- Zn2Mn3O8 (zinc manganese oxide) (space group P63mc): ML-r2SCAN+U hole mass 5.5 m_e
- N9H16O5Ta (space group P21): ML-r2SCAN+rVV10 hole mass 12.0 m_e
- CaAl2GeN4 (space group Pmn21): ML-r2SCAN hole mass 2.06 m_e
- NaBiSrBr6 (sodium bismuth strontium bromide) (space group P-31c): ML-r2SCAN+U+rVV10 hole mass 4.7 m_e
- HgBe3I8 (space group Cc): ML-r2SCAN+rVV10, averaged at 300 K mean hole mass 2.77 mₑ
- C17H22N2O2 (space group P-31m): ML-r2SCAN+rVV10 hole mass 9.7 m_e
- Rb2UF4Cl2 (space group C2/m): ML-r2SCAN+U hole mass 37 m_e
- Sr3La2Al9BiO21 (space group P21/c): ML-r2SCAN hole mass 11.9 m_e
- Ga-jadeite (NaSi2GaO6): ML-r2SCAN hole mass 4.2 m_e
- Hf2MgBeSe6 (hafnium magnesium beryllium selenide) (space group P31m): ML-HSE06 with spin-orbit coupling where it matters, averaged at 300 K, over all directions mean hole mass in HSE06 0.58 mₑ
- Rb2Cr2O(AsO4)2 (space group P-1): ML-r2SCAN hole mass 12.0 m_e
- GdScH2Br4 (space group P-6m2), carriers: holes: ML-HSE06 with spin-orbit coupling where it matters, averaged at 300 K mean hole mass in HSE06 1.26 mₑ